We used a machine-learned model to estimate what the named method would give for every value below; these are not calculations or measurements. Some random noise has been added.

When the defect in α-Ge made by adding the Cr_i defect to a dopant-vacancy complex of composition Ga4V (remark: all defects neutral) is treated with surrogate HSE, the incremental interstitial binding energy is 2.1 eV.
Estimated binding energy of the complex (neutral defects, positive means attraction) for an oxygen substitutional paired with a rhenium substitutional (O_Ge–Re_Ge) in diamond-cubic Ge (#227) (surrogate HSE): about 2.29 eV.
Our surrogate HSE estimate of the binding energy of the complex for neutral defects (energy cost of separating the pair) for a complex of palladium at a substitutional site and sodium at a substitutional site in diamond-cubic germanium (Fd-3m) is about 1.9 eV.
Evaluating the binding energy (positive if they attract) (between neutral defects) for vanadium at a substitutional site next to vanadium at a substitutional site in diamond-cubic Ge with surrogate HSE gives about 2.07 eV.
In the surrogate HSE description of Cd replacing Si neighboring Ru replacing Si in zinc-blende Si₀.₅Ge₀.₅ (atomically ordered alloy), the binding energy (neutral defects, positive if bound) is 0.4 eV.
With surrogate HSE, the binding energy of the complex (neutral defects, positive means attraction) for Sb on Ge's site next to Y on Ge's site in zinc-blende SiGe (F-43m, an ordered alloy) is about 1.5 eV.
What does surrogate HSE give for the binding energy of the complex (positive if bound) for neutral pair from neutral constituents of the Mg_{Ge}-Zn_{Si} complex in zinc-blende SiGe (F-43m, chemically ordered alloy)? 1.6 eV.
Next is the ZnN3V complex in diamond-cubic germanium (Fd-3m, cubic), where surrogate HSE puts the total neutral-cluster binding energy at about 5.8 eV.
The surrogate HSE value of the binding energy (positive if they attract) (between neutral defects) for interstitial palladium adjacent to substitutional platinum in diamond cubic Si is 1.7 eV.
In the case of C on Si's site next to interstitial Ni in diamond cubic Si (Fd-3m), the binding energy of the complex (positive means attraction) for neutral pair from neutral constituents from surrogate HSE is 0.5 eV.
Our surrogate HSE estimate of the E_bind (positive means attraction) for neutral pair from neutral constituents for the (Zn_i–Te_Ge) defect complex in diamond-cubic Ge (#227) is 0.49 eV.
